Machine-learning estimates, not calculations

Task: estimate the ML-predicted r²SCAN+rVV10 result for monoclinic ZrTe$_3$ (10$\bar{1}$)/β-Mg$_2$Si (110) (remark: this method failed a lab check: work of separation).
Answer: work of separation W$_{sep}$ 1.1 J m⁻²